ML estimates for possibly hypothetical materials

According to ML-r²SCAN+rVV10 with HSE06 band edges, P-1 HfZrO4(101) [baddeleyite (-101)] on R-3m Ba2NF(10-14) has a ΔEv (HfZrO₄ relative to Ba₂NF) of -2.55 eV.
At the ML-r²SCAN+rVV10 with HSE06 band edges level, Fm-3m SrS(100) on Fd-3m Si(110) shows a ΔEv (SrS relative to Si) of -2.04 eV.